Predictions of a model fitted to DFT for materials that may not exist.

Within ML-r2SCAN meta-GGA, the (010) surface plane of BaPd3Si (Imma) is found to have a surface energy of 1.00 J/m2.
Sc4Rh9As5 (R-3m) was studied in ML-r2SCAN meta-GGA, where its energy of formation equals -0.90 eV/atom.
Within ML-r2SCAN meta-GGA, the Rh host with Sb solute at T = 450 K is found to have a free energy of segregation to grain boundaries of -0.70 eV.
NdYB2N4 (P1) was studied in ML-r2SCAN meta-GGA, where its electronic permittivity by r2SCAN equals 5.85.